Surrogate-model predictions

When a complex of interstitial Be and interstitial H in wurtzite AlN is calculated with estimated HSE06, the energy released by the reaction Be_i(+2) + H_i(+1) → Be_i–H_i(+3) is -0.9 eV.
We ran estimated HSE06 on the Mo-on-Hf substitution in the first coordination shell of one Ti atom in place of a host Hf atom in m-HfO2 and found that its stabilization energy of the pair in Mo_Hf(-1) + Ti_Hf(-1) → Mo_Hf–Ti_Hf(-2) is -0.16 eV.
We ran surrogate HSE06 on a Fe_Si substitution next to a Se atom occupying an O site in alpha-quartz SiO2 (P3221) and found that its binding energy for Fe_Si(0) + Se_O(+1) → Fe_Si–Se_O(+1) is 2.55 eV.
We ran surrogate HSE06 on a nearest-neighbor pair of scandium at a silicon site and substitutional scandium on the carbon sublattice in 4H-SiC and found that its complex binding energy for total charge +1 is 1.87 eV.
We ran ML-HSE06 on Ga on Al's site next to Sb on Al's site in theta-Al2O3 and found that its binding energy evaluated at the valence band's top is -0.02 eV.
We ran ML-predicted HSE06 on the 1NN complex of substitutional Pt on the Si site with an interstitial Cr atom in silicon and found that its binding energy in the neutral charge state is 1.62 eV.
When As occupying one N site paired with Y occupying one Ga site at nearest-neighbour distance in wurtzite GaN is calculated with estimated HSE06, the binding energy with pair and constituents neutral is -0.37 eV.